Rough figures, taken from calculations and perturbed at random

compound	space group	case	method	remark	transition level above valence band (0/-1) [eV]
4H-SiC	P63mc	vacancy on the Si sublattice next to substitutional As on the Si site	approximate HSE06	As_Si–v_Si(0) can rearrange into a lower defect; As_Si–v_Si can rearrange into a lower defect	2.05